# Machine-learning estimates for materials that may not exist (not calculations)

monoclinic AlV₃O₉ [C2/c, No. 15] by ML-HSE06 hybrid DFT => optical birefringence 0.055
orthorhombic Sr₅Nb₂O₁₀ [Cmc2₁, No. 36] by ML-r2SCANh, of the electrons alone, at long wavelengths => optical birefringence 0.037
Na2BiSbS4 [C2] by ML-r2SCAN, of the electrons alone, at long wavelengths => optical birefringence 0.580
ZnZrO3 [R-3c] by ML-HSE06 hybrid DFT => optical birefringence 0.042
tetragonal Ge₄SiO₄TeS₅ [P4̄, No. 81] by ML-r2SCAN, of the electrons alone, at long wavelengths => optical birefringence 0.071
Mg2V2O7 [C2/m] by ML-HSE06, of the electrons alone, at long wavelengths => optical birefringence 0.125
BiNiO3 [Pnma] by ML-r2SCAN+U and HSE06 => optical birefringence 0.182
Sr2LaZrInO7 [I-4m2] by ML-HSE06 hybrid DFT => optical birefringence 0.021
triclinic Ba₂CdS₃ [P1̄, No. 2] by ML-r2SCAN, of the electrons alone, at long wavelengths => optical birefringence 0.053
Li₄Be₃(PO₄)₃Br sodalite by ML-HSE06 hybrid DFT => optical birefringence 0.001
orthorhombic BiTeCl [Pnma, No. 62] by ML-r2SCAN and r2SCAN+rVV10 => optical birefringence 0.770
rhombohedral TaO(PO₄) [R3, No. 146] by ML-r2SCAN, of the electrons alone, at long wavelengths => optical birefringence 0.062
orthorhombic Sn₂AsO₄ [Imma, No. 74] by ML-HSE06 hybrid DFT => optical birefringence 0.145
monoclinic Al₄NbO₈ [C2/m, No. 12] by ML-r2SCAN and PBEsol+U => optical birefringence 0.316
orthorhombic NaTiCl₄ [Pbcn, No. 60] by ML-HSE06, on the structure from r2SCAN+U, of the electrons alone, at long wavelengths => optical birefringence 0.050
tetragonal NaZnSb [P4/nmm, No. 129] by ML-r2SCAN meta-GGA => optical birefringence 0.669